ML-r²SCAN+rVV10 predicts that strontium orthotitanate (001) (I4/mmm) on antimony telluride (0001) (R-3m) (remark: this method failed a lab check) has a work of separation per unit area of 0.34 J m⁻².
ML-r2SCAN gives W8Sn in No. 148 a bulk modulus K of 286 GPa.
ML-r2SCAN predicts that an isolated Mn impurity in Sc (scandium) in No. 229 has an impurity solution energy relative to its pure element of 0.19 eV.
ML-r2SCAN gives crystalline Zr3AlC4 in contact with alumina (remark: a learned potential made the glass) an unrelaxed work of separation of 2.93 J m⁻².
ML-r2SCAN predicts that Y2BaSe4 in No. 227 has a static dielectric constant κ of 12.1.
ML-r2SCAN gives V3Au2Ga in No. 123 an enthalpy of formation of -0.22 eV per atom.
ML-r²SCAN+rVV10 gives 1L-GeS in contact with niobium diselenide an unrelaxed work of separation W_sep of 0.34 J m⁻².
ML-r²SCAN+rVV10 gives Sr-In-Sn-O glass (cation ratio Sr:In:Sn = 47:30:23) (remark: a learned potential made the glass) a formation energy per atom of -2.31 eV per atom.
ML-r²SCAN+rVV10 gives amorphous Zn82Ga8Hf7Sn3 oxide (remark: a learned potential made the glass) an elastic modulus of 98 GPa.
ML-PBEsol+U predicts that VSi5O11 in No. 129 (remark: without LO-TO splitting) has a top zone-centre optical mode of 1273 cm-1.
ML-r2SCAN predicts that a neutral Ru vacancy (V_Ru) in LaRu2Ge2 in No. 139 (Ru-rich) has an E_f of 1.51 eV.
ML-r²SCAN+rVV10 predicts that C12H21MoO2 in No. 2 has a m_e* of 17.9 m₀.